Approximate values from a learned model for possibly hypothetical materials (not calculations)

Ti₂GeO₆ (Pnnm)
functional: ML-HSE06
predicted bandgap energy: 3.40 eV